Zr in the Ag matrix (T = 850 K) / ML-r2SCAN / Gibbs free energy of grain boundary segregation -0.13 eV
Mg in the Co matrix (T = 750 K) / ML-r2SCAN / Gibbs free energy of grain boundary segregation -0.51 eV
In in the Au matrix (T = 700 K) / ML-r2SCAN / Gibbs free energy of grain boundary segregation -0.24 eV
Sn in hcp Co at 900 K / ML-r2SCAN / Gibbs free energy of grain boundary segregation -0.55 eV